Approximate values from a learned model for possibly hypothetical materials (not calculations).

Ga3Pd2Y2 [C2/m]; ML-r²SCAN; formation energy per atom: -0.8 eV atom⁻¹
C6H16Ag2F4O2 [P2_1/c]; ML-r2SCAN+rVV10; formation energy per atom: -0.6 eV atom⁻¹
K16O9 [I4/mmm]; ML-r²SCAN; formation energy per atom: -1.1 eV atom⁻¹
GaLiSe2 [Pna2_1]; ML-r2SCAN+rVV10; formation energy per atom: -1.0 eV atom⁻¹